These calculated values have been blurred a little, so none is exact

## sphalerite-type CdTe, Ga at a site normally held by Cd paired with substitutional Ga on the Cd site at nearest-neighbour distance
approximate HSE06 results
binding energy, neutral complex from neutral partners: 0.03 eV

## monoclinic ZrO2 [P21/c], Ta_Zr-V_Zr complex
approximate HSE06 results
remark: the host may rearrange around Ta_Zr–v_Zr(+1); the host may rearrange around v_Zr(0); v_Zr can rearrange into a lower defect
complex binding energy for total charge +1: -0.28 eV

## C [Fd-3m], Al on C's site next to Sn on C's site
approximate HSE06 results
0/-1 thermodynamic level (from VBM): 3.38 eV

## InGaZnO4 [P2/m], complex of Al at a site normally held by Zn and F at an interstitial site at nearest-neighbour separation, an ordered alloy
approximate HSE06 results
remark: the host may rearrange around Al_Zn–F_i(+1); F_i can rearrange into a lower defect
binding energy with the Fermi level at the valence band's top: 0.22 eV